Estimated by a model fitted to DFT

YGe (010) on a V2AlC (0001) substrate by ML-estimated r2SCAN+rVV10 => ideal work of separation 3.65 J m-2
CoO (100) on an Ag3PO4 (100) substrate by ML-estimated r2SCAN+rVV10 => ideal work of separation 1.15 J m-2
K3OI (100) on a TlErS2 (0001) substrate by ML-estimated r2SCAN+rVV10 => ideal work of separation 0.53 J m-2
Nb3Se4 (10-10) on a MoSi2 (101) substrate by ML-estimated r2SCAN+rVV10 => ideal work of separation 1.63 J m-2